# Output of a DFT surrogate for known or invented materials

[ML-r²SCAN+rVV10] amorphous Zn0.61Ge0.24W0.15O1.54 (remark: a learned potential made the glass): formation energy = -1.79 eV/atom
[ML-r²SCAN+rVV10] amorphous TaNbOx (Ta:Nb = 93:7) (remark: a learned potential made the glass): formation energy = -3.02 eV/atom
[ML-r²SCAN+rVV10] amorphous Ge0.36Hf0.36S0.28 (remark: a learned potential made the glass): formation energy = -0.82 eV/atom
[ML-r²SCAN+rVV10] amorphous lanthanum silicon zirconium oxynitride (La0.84Si0.1Zr0.06O1.333N0.165) (remark: a learned potential made the glass): formation energy = -3.38 eV/atom
[ML-r²SCAN+rVV10] amorphous Ge0.36Se0.26S0.24Te0.14 (remark: a learned potential made the glass): formation energy = -0.16 eV/atom
[ML-r²SCAN+rVV10] amorphous AlGaOx (Al:Ga = 94:6) (remark: a learned potential made the glass): formation energy = -3.15 eV/atom
[ML-r²SCAN+rVV10] amorphous Si0.47W0.37Al0.1Mg0.06O2.26 (remark: a learned potential made the glass): formation energy = -2.62 eV/atom
[ML-r²SCAN+rVV10] amorphous Zr70Ti11K10Al9 oxide (remark: a learned potential made the glass): formation energy = -3.53 eV/atom
[ML-r²SCAN+rVV10] a-Hf0.53Al0.47OxNy (N/(N+O) = 0.1) (remark: a learned potential made the glass): formation energy = -3.28 eV/atom
[ML-r²SCAN+rVV10] amorphous Ga0.82Ta0.18Ox (remark: a learned potential made the glass): formation energy = -2.23 eV/atom
[ML-r²SCAN+rVV10] amorphous silicon boron oxynitride (Si0.83B0.17O0.318N1.065) (remark: a learned potential made the glass): formation energy = -1.39 eV/atom
[ML-r²SCAN+rVV10] amorphous Si82Fe12B6 oxynitride with 66% N (remark: a learned potential made the glass): formation energy = -1.55 eV/atom
[ML-r2SCAN] Fe0.68Ni0.21B0.11 glass (remark: a learned potential made the glass): formation energy = 0.05 eV/atom
[ML-r²SCAN+rVV10] amorphous W0.33S0.31Se0.23Sb0.13 (remark: a learned potential made the glass): formation energy = -0.39 eV/atom
[ML-r²SCAN+rVV10] amorphous Se0.6S0.25Sn0.15 (remark: a learned potential made the glass): formation energy = -0.06 eV/atom
[ML-r2SCAN] Al0.68B0.2Hf0.12 glass (remark: a learned potential made the glass): formation energy = -0.05 eV/atom